Estimates for ideal, clean interfaces

ML-estimated r2SCAN+rVV10 run on tantalum dioxide (110)/HfIr3(111) interface finished: separation work = 2.4 J/m²
ML-estimated r2SCAN+rVV10 run on Au(111) on CeO2(111) (fluorite structure) (remark: this method failed a lab check: a work of adhesion's change between two substrates) finished: ideal work of separation (W_sep) = 0.7 J/m²
ML-estimated r2SCAN+rVV10 run on ScNi2(111)/thulium(0001) interface finished: separation work = 3.7 J/m²
ML-estimated r2SCAN+rVV10 run on ditungsten carbide (010)/Nb2Se(100) interface finished: separation work = 3.2 J/m²